Machine-learning estimates, not calculations

Calculations on a pair made of substitutional nitrogen on the oxygen site and substitutional calcium on the germanium site in α-quartz germania (P3121, trigonal) with ML-estimated hybrid DFT (HSE06) (remark: shallow levels aren't counted) yield a transition level below conduction band (-1/-2) of 1.6 eV. With ML-predicted hybrid DFT (HSE06), we obtain for a pair made of substitutional tin on the aluminum site and substitutional nitrogen on the oxygen site in alpha-aluminum oxide (remark: shallow levels aren't counted) a transition level above valence band (+1/0) of 1.99 eV. With ML-estimated hybrid DFT (HSE06), we obtain for O on N's site next to Sn on Al's site in wurtzite AlN (P63mc) a binding energy (positive if they attract) (O_N(+1) + Sn_Al(-1) → O_N–Sn_Al(0)) of 2 eV. Calculations on Cl on Si's site next to interstitial Li in diamond cubic Si (Fd-3m) with ML-predicted hybrid DFT (HSE06) (remark: shallow levels aren't counted) yield a transition level below conduction band (+2/+1) of 0.64 eV.